Machine-learning estimates, not calculations

Pd₃Sn(111) [Pm-3m]/SiO₂(10-10) [P3₂21] was studied in estimated r2SCAN+rVV10 (remark: this method failed a lab check: work of separation), where its W_sep equals 1.8 J m⁻².
Within estimated r2SCAN+rVV10, NbPd₃(112) [I4/mmm]/PtGe(001) [Pnma] is found to have a W_sep of 2.9 J m⁻².
HfB₁₂(100) [Fm-3m]/Ca₃Ti₂O₇(100) [Cmc2₁] was studied in estimated r2SCAN+rVV10 (remark: this method failed a lab check: work of separation), where its W_sep equals 2.3 J m⁻².
Within estimated r2SCAN+rVV10, CaO(100) [Fm-3m]/Ga₂AsP(001) [P-4m2] [zincblende (100)] is found to have a W_sep of 0.9 J m⁻².
Within estimated r2SCAN+rVV10, Fd-3m SrPd2(111) on Fm-3m Li3Sb(111) (remark: this method failed a lab check: work of separation) is found to have a W_sep of 1.4 J m⁻².
Ir(100) [Fm-3m]/HfW₂(111) [Fd-3m] was studied in estimated r2SCAN+rVV10, where its W_sep equals 7 J m⁻².
Within estimated r2SCAN+rVV10, PbTiO₃(100) [Pm-3m]/PbClF(001) [P4/nmm] is found to have a W_sep of 0.8 J m⁻².
Ir₃Si(101) [I4/mcm]/YCu₅(11-21) [P6/mmm] was studied in estimated r2SCAN+rVV10, where its W_sep equals 4.1 J m⁻².
Within estimated r2SCAN+rVV10, Cs₂SnCl₆(110) [Fm-3m]/GaSb(110) [F-43m] is found to have a W_sep of 0.2 J m⁻².
Within estimated r2SCAN+rVV10, Fm-3m NbN(100) on Pm-3m MgAu(110) is found to have a W_sep of 1.7 J m⁻².
CoGe₂(110) [Cmce]/PrCd(111) [Pm-3m] was studied in estimated r2SCAN+rVV10, where its W_sep equals 2.9 J m⁻².
Within estimated r2SCAN+rVV10, Mo₅Si₃(100) [I4/mcm]/Ir(110) [Fm-3m] is found to have a W_sep of 5.4 J m⁻².
ZnGeP₂(100) [I-42d]/Sr₂ZnN₂(001) [I4/mmm] was studied in estimated r2SCAN+rVV10, where its W_sep equals 1.4 J m⁻².
Zn(0001) [P6₃/mmc]/LaMg₃(111) [Fm-3m] was studied in estimated r2SCAN+rVV10, where its W_sep equals 2 J m⁻².
Pnma PtGe(101) on Pnma Pd3B(001) was studied in estimated r2SCAN+rVV10, where its W_sep equals 2.6 J m⁻².
Within estimated r2SCAN+rVV10, Fm-3m SrCl2(111) on R-3m RbLaSe2(10-14) is found to have a W_sep of 0.4 J m⁻².
I4/mcm Zr2Ni(110) on Pmc21 AlGaN2(010) [wurtzite (10-10)] was studied in estimated r2SCAN+rVV10 (remark: this method failed a lab check: work of separation), where its W_sep equals 3.2 J m⁻².
Within estimated r2SCAN+rVV10, K₂PdCl₄(001) [P4/mmm]/BaS₃(001) [P-42₁m] is found to have a W_sep of 0.2 J m⁻².
Within estimated r2SCAN+rVV10, HfGe₂(010) [Cmcm]/BaMoO₄(112) [I4₁/a] (remark: this method failed a lab check: work of separation) is found to have a W_sep of 1.1 J m⁻².
LiPb(10-11) [R-3m]/Ta₆S(001) [C2/c] was studied in estimated r2SCAN+rVV10, where its W_sep equals 2.5 J m⁻².
Zr₅Si₃(10-10) [P6₃/mcm]/LaMg(110) [Pm-3m] was studied in estimated r2SCAN+rVV10, where its W_sep equals 2.5 J m⁻².
Fm-3m Rh2P(111) on Pnnm CuSe2(010) was studied in estimated r2SCAN+rVV10, where its W_sep equals 1.5 J m⁻².
Ho₂O₂Se(0001) [P-3m1]/Rb₂Te(111) [Fm-3m] was studied in estimated r2SCAN+rVV10, where its W_sep equals 0.2 J m⁻².
Within estimated r2SCAN+rVV10, CoSn₂(110) [I4/mcm]/AlB₂(0001) [P6/mmm] is found to have a W_sep of 2 J m⁻².